Estimates, from a fitted model

Columns: ML-estimated thermal conductivity κ [W/(m K)]; ML-estimated modulus of elasticity [GPa]; ML-estimated Debye temperature [K]
TlInTe1.94S0.06: 0.418 34.4 137
Sc1.38Yb0.62Si2O7: 5.1 204 596
Ag2Ga0.96Al0.04InTe4: 1.10 43.2 169
Be2SmAs2: 9.6 133 370
Ta0.736Rh0.184As: 5.5 210 326
DyRb3Br6: 0.64 16.2 126
Hf2Sm2O7: 1.96 235 459
Mo2O7: 5.9 79 365